Predictions of a model fitted to DFT for materials that may not exist (not simulated directly).

formula, symmetry, case, method, remark, result
SrMgAsF, P4/nmm, "F on Sr's site, in the growth that favours it most", ML-r2SCAN with HSE06 band edges, further charges may be stable, formation energy with the Fermi level at midgap 2.30 eV
PbSiO3, I4/m, -, ML-r2SCANh, -, static relative permittivity 13.7